PO (Immm); ML-HSE06; estimated band-gap energy: 1.14 eV
Zr15WO32 (P1); ML-HSEsol; estimated band-gap energy: 2.43 eV
NaGaH3 (P-62m); ML-DD-r2SCANH with spin-orbit coupling; estimated band-gap energy: 5.39 eV
GdAl23Ru6O48 (Pm); ML-HSE06; estimated band-gap energy: 1.65 eV
Ti4GaAlO2 (P4/mmm); ML-HSE06; estimated band-gap energy: 0.00 eV
Ba24AsSn7O48 (P1); ML-HSE06; estimated band-gap energy: 1.60 eV
ZnMoO2S2 (P3m1); ML-HSE06; estimated band-gap energy: 1.34 eV
RbSnGeSiP3 (C2/m); ML-HSE06; estimated band-gap energy: 1.82 eV
ScTa4Bi3O16 (R3m); ML-G0W0 with spin-orbit coupling; estimated band-gap energy: 4.53 eV
Dy2SiO5 (P2_1/c); ML-HSE06 (remark: 4f levels left out); estimated band-gap energy: 6.59 eV
Ba6SbSe4 (Cmcm); ML-HSE06; estimated band-gap energy: 0.00 eV
GdPSe (Pnma); ML-HSE06; estimated band-gap energy: 0.59 eV
Ca2Mg2CuP3 (P6_3/mmc); ML-HSE06; estimated band-gap energy: 1.16 eV
MoNi3Pt4 (P-62m); ML-HSE06; estimated band-gap energy: 0.00 eV
TaPCl10 (P-1); ML-HSE06; estimated band-gap energy: 3.86 eV
Li2HgNiF6 (R3); ML-HSE06; estimated band-gap energy: 4.03 eV
ordered ScTe0.5S0.5 (P6_3/mmc); ML-HSE06; estimated band-gap energy: 0.00 eV
Na4Cd3(CO3)4(OH)2 (P2_1/c); ML-HSE06; estimated band-gap energy: 4.84 eV
SrAs2O6 (P6_3/mcm); ML-DD-r2SCANH; estimated band-gap energy: 7.28 eV
RbBiBr4 (C2/c); ML-HSE06; estimated band-gap energy: 4.03 eV
CsH3P2O7·H2O (P-1); ML-HSE06; estimated band-gap energy: 7.52 eV
Ba7Nb4MoO20 (P3m1); ML-DD-RSH-CAM with spin-orbit coupling; estimated band-gap energy: 5.30 eV
H28C21O8 (P-4); ML-HSE06; estimated band-gap energy: 5.32 eV
FeCo2NiAs2O12 (P-4m2); ML-HSE06; estimated band-gap energy: 0.51 eV
SrCaV2CdO8 (P-1); ML-HSE06; estimated band-gap energy: 4.93 eV
Cu2PtH4 (I4/mmm); ML-PBE0; estimated band-gap energy: 1.50 eV
K2HfTlCu9S8 (P4_2nm); ML-HSE06; estimated band-gap energy: 1.98 eV
SrAl2Te2SeS (R3m); ML-GW (G₀W₀@r2SCAN); estimated band-gap energy: 3.36 eV
BaYNiO4 (Cmcm); ML-HSE06; estimated band-gap energy: 0.00 eV
NaCoPtO4 (P4122); ML-GW (G₀W₀@r2SCAN); estimated band-gap energy: 2.71 eV
Mn3In2Tl2Al2Te12 (Pmm2); ML-HSE06; estimated band-gap energy: 0.96 eV
C25H30Ag2B2F8N10O2 (P1); ML-HSE06; estimated band-gap energy: 4.01 eV